Estimates for ideal, clean interfaces

Task: estimate the ML-estimated r2SCAN+rVV10 result for Pm-3m YPt3(100)/Fm-3m Li2Se(110) (remark: this method failed a lab check: work of separation).
Answer: ideal work of separation 1.45 J m-2

Task: estimate the ML-estimated r2SCAN+rVV10 result for Fd-3m C(100)/P-3m1 MgBe2N2(0001).
Answer: ideal work of separation 2.96 J m-2